Source of all values: a machine-learned model estimating the named method's output, not calculations or measurements. Some random noise has been added.

Note that the ML-r2SCAN relaxed separation work for W(110) on rock salt-type NbN(110) with 0.33 ML of Cl where the two meet (remark: not checked against measurements) is 0.5 J/m².
For the binding energy of a single In atom replacing Si and Y at a site normally held by Ge side by side in SiGe (F-43m) (remark: all defects neutral), ML-HSE06 yields 1.0 eV.
The neutral-pair binding energy obtained with ML-HSE06 for GaN containing the Sn-on-Ga substitution and an interstitial C atom as nearest neighbours is 1.6 eV.
The ML-r2SCAN prediction for the segregation energy (best interface site versus semiconductor bulk, negative values favour pile-up) of In on the Si sublattice placed at the amorphous SrO-on-SiGe(001) interface (remark: an idealized interface; a learned potential made the glass) is -0.5 eV.
The neutral complex binding energy that ML-HSE06 assigns to the Br_O substitutional defect as a nearest neighbour of C substituting for O in Cu2O (Pn-3m) is about 2.3 eV.
ML-r2SCAN | a substitutional Sb atom at the interface of Ca on Si(111) (remark: an idealized interface) | dopant segregation energy | about -0.7 eV
For one Nb atom in an interstitial position with H at a site normally held by O as its nearest neighbour in ZnO (P63mc), ML-HSE06 gives the neutral-pair binding energy as 0.9 eV.
With ML-r2SCAN+rVV10, the relaxed separation energy per unit area for Ru(0001) on tugarinovite-type MoO2(010) with Cl at 0.54 monolayer coverage between them (remark: this method has passed no lab check, and failed one on pairs that react) is about 0.3 J/m².
The ML-r2SCAN result for the segregation energy (negative when the best interface site is more stable than a site inside the semiconductor) of the B_Si substitutional defect placed at the Sc2Pt-on-Si(110) interface (remark: an idealized interface) is about -1.2 eV.
Using ML-r2SCAN+rVV10, we find that the impurity-modified work of separation for the Mo(110)/TaN-ended Ta2N(11-21) (ε-Fe2N structure) interface after the addition of 9.8e14 atoms/cm² of P (remark: this method has passed no lab check, and failed one on pairs that react) is about 3.2 J/m2.
In ML-r2SCAN, the film-substrate work of separation (including relaxation, with the impurity remaining on the surface where it is more stable) associated with Bi(0001) on Al-ended 211 MAX-type V2AlC(0001) with C at a dose of 1.2e15 cm^-2 between them (remark: not checked against measurements) is 0.0 J/m2.
When an interface holding 9.9 atoms of F per square nanometre between Ru(0001) and MoO2(010) (tugarinovite structure) (remark: this method has passed no lab check, and failed one on pairs that react) is treated with ML-r2SCAN+rVV10, the work of separation (relaxed separated slabs minus the joined interface, per unit area, with the impurity on its preferred side) is about 1.7 J/m².
With the ML-r2SCAN functional, the interface segregation energy for Sb occupying one Si site at the junction of Cd and Si(110) (remark: an idealized interface) works out to -1.33 eV.
The ML-r2SCAN number for the interfacial segregation energy (energy at the preferred interface site, taking the semiconductor interior as zero) of Ge occupying one Si site at the Gd/Si(001) interface (remark: an idealized interface) is -0.2 eV.
